ML estimates for known or invented materials

## MnTi2N3 (space group Ama2)
ML-DFT (r2SCAN) results
E_f: -1.42 eV atom⁻¹